{"compound": "Er2CdS4", "space_group": "Fd-3m", "system": "S on the Cd site", "method": "ML-r2SCAN with HSE06 band edges", "remark": "further charges may be stable; 4f levels left out", "(-1/0) charge transition level above the VBM [eV]": 1.39}
{"compound": "CdSbP", "space_group": "C2", "system": "P-site O", "method": "ML-r2SCAN+rVV10 with HSE06 band edges", "remark": "further charges may be stable", "(-1/0) charge transition level above the VBM [eV]": 0.57}
{"compound": "BaSiF6", "space_group": "R-3m", "system": "P on Si's site", "method": "ML-DD-RSH-CAM", "remark": "further charges may be stable", "(-1/0) charge transition level above the VBM [eV]": 8.78}
{"compound": "germanium(IV) sulfide", "space_group": "I-42d", "system": "S-site N", "method": "ML-HSE", "remark": "further charges may be stable", "(-1/0) charge transition level above the VBM [eV]": 1.17}
{"compound": "GaN", "space_group": "P63mc", "system": "Zn on Ga's site", "method": "ML-r²SCAN", "remark": "further charges may be stable", "(-1/0) charge transition level above the VBM [eV]": 0.41}
{"compound": "K7SrY2B15O30", "space_group": "R32", "system": "Y vacancy", "method": "ML-r2SCAN with HSE06 band edges", "remark": "further charges may be stable", "(-1/0) charge transition level above the VBM [eV]": 1.75}
{"compound": "zirconium trisulfide", "space_group": "P2_1/m", "system": "S-site As", "method": "ML-DD-RSH-CAM", "remark": "further charges may be stable", "(-1/0) charge transition level above the VBM [eV]": 1.51}
{"compound": "C8H24Cl2N2O", "space_group": "C2/c", "system": "Co on H's site", "method": "ML-DD-RSH-CAM", "remark": "further charges may be stable", "(-1/0) charge transition level above the VBM [eV]": 6.95}
{"compound": "Ca6Bi2AsP", "space_group": "P2_1/c", "system": "Bi-site C", "method": "ML-DD-RSH-CAM", "remark": "further charges may be stable", "(-1/0) charge transition level above the VBM [eV]": 0.98}
{"compound": "CuBa2BS4", "space_group": "I-42m", "system": "Ba-site Li", "method": "ML-r2SCAN with HSE06 band edges", "remark": "further charges may be stable", "(-1/0) charge transition level above the VBM [eV]": 0.35}
{"compound": "Cs2Gd2ZnNiO6", "space_group": "P-1", "system": "interstitial Gd", "method": "ML-r2SCAN with HSE06 band edges", "remark": "further charges may be stable", "(-1/0) charge transition level above the VBM [eV]": 3.47}
{"compound": "beryllia", "space_group": "P6_3mc", "system": "Be-site Li", "method": "ML-r²SCAN", "remark": "further charges may be stable", "(-1/0) charge transition level above the VBM [eV]": 1.65}
{"compound": "Li6MoO6", "space_group": "R-3", "system": "interstitial Li", "method": "ML-HSE", "remark": "further charges may be stable", "(-1/0) charge transition level above the VBM [eV]": 4.05}
{"compound": "GaAl7N8", "space_group": "Cm", "system": "Ga-site Mg", "method": "ML-HSE", "remark": "further charges may be stable", "(-1/0) charge transition level above the VBM [eV]": 0.67}
{"compound": "Cu2MgSiTe4", "space_group": "I-42m", "system": "Si-site P", "method": "ML-r2SCAN+rVV10 with HSE06 band edges", "remark": "further charges may be stable", "(-1/0) charge transition level above the VBM [eV]": 1.08}
{"compound": "Mg3ZnO4", "space_group": "Pmmm", "system": "N on O's site", "method": "ML-r2SCAN with HSE06 band edges", "remark": "further charges may be stable", "(-1/0) charge transition level above the VBM [eV]": 1.81}
{"compound": "Sb2SiS6", "space_group": "C2/c", "system": "N on S's site", "method": "ML-r2SCAN+rVV10 with HSE06 band edges", "remark": "further charges may be stable", "(-1/0) charge transition level above the VBM [eV]": 0.54}
{"compound": "Sr2CaO3", "space_group": "P-3m1", "system": "Ca-site Li", "method": "ML-HSE", "remark": "further charges may be stable", "(-1/0) charge transition level above the VBM [eV]": 0.69}
{"compound": "KInAl2Te4", "space_group": "I422", "system": "Al-site Mg", "method": "ML-r2SCAN with HSE06 band edges", "remark": "further charges may be stable", "(-1/0) charge transition level above the VBM [eV]": 0.18}
{"compound": "Li4Ta3NbO12", "space_group": "R3", "system": "W on Ta's site", "method": "ML-r2SCAN with HSE06 band edges", "remark": "further charges may be stable", "(-1/0) charge transition level above the VBM [eV]": 4.37}
{"compound": "Ra2GaO3F", "space_group": "P4/nmm", "system": "F vacancy", "method": "ML-DD-RSH-CAM", "remark": "further charges may be stable", "(-1/0) charge transition level above the VBM [eV]": 4.75}
{"compound": "SrAg2SiS4", "space_group": "I222", "system": "Li on Sr's site", "method": "ML-r2SCAN with HSE06 band edges", "remark": "further charges may be stable", "(-1/0) charge transition level above the VBM [eV]": 0.04}
{"compound": "Al2TeS2", "space_group": "Cc", "system": "S vacancy", "method": "ML-r2SCAN+rVV10 with HSE06 band edges", "remark": "further charges may be stable", "(-1/0) charge transition level above the VBM [eV]": 2.54}
{"compound": "Mg3TlAg2F15", "space_group": "P21", "system": "S on F's site", "method": "ML-r2SCAN with HSE06 band edges", "remark": "further charges may be stable", "(-1/0) charge transition level above the VBM [eV]": 3.06}
{"compound": "RbSn2(PO4)3", "space_group": "R-3", "system": "O-site N", "method": "ML-DD-RSH-CAM", "remark": "further charges may be stable", "(-1/0) charge transition level above the VBM [eV]": 5.07}
{"compound": "C14H17N3S", "space_group": "P-1", "system": "H vacancy", "method": "ML-DD-RSH-CAM", "remark": "further charges may be stable", "(-1/0) charge transition level above the VBM [eV]": 3.52}
{"compound": "SrCa(CO3)2", "space_group": "Pmc2_1", "system": "Ca-site Li", "method": "ML-HSE", "remark": "further charges may be stable", "(-1/0) charge transition level above the VBM [eV]": 0.79}
{"compound": "GeSiSe3", "space_group": "C2/m", "system": "Si-site Al", "method": "ML-HSE", "remark": "further charges may be stable", "(-1/0) charge transition level above the VBM [eV]": 0.13}
{"compound": "AgIn2PSe2", "space_group": "I-4m2", "system": "P-site C", "method": "ML-r2SCAN+rVV10 with HSE06 band edges", "remark": "further charges may be stable", "(-1/0) charge transition level above the VBM [eV]": 0.05}
{"compound": "Ga2SiO5", "space_group": "P6_3/mmc", "system": "Si on the Ga site", "method": "ML-r2SCAN with HSE06 band edges", "remark": "further charges may be stable", "(-1/0) charge transition level above the VBM [eV]": 5.00}
{"compound": "NaSO", "space_group": "P2_1/c", "system": "O-site F", "method": "ML-r2SCAN with HSE06 band edges", "remark": "further charges may be stable", "(-1/0) charge transition level above the VBM [eV]": 2.10}
{"compound": "strontium magnesium fluoride", "space_group": "Cmc2_1", "system": "F vacancy", "method": "ML-r2SCAN with HSE06 band edges", "remark": "further charges may be stable", "(-1/0) charge transition level above the VBM [eV]": 8.02}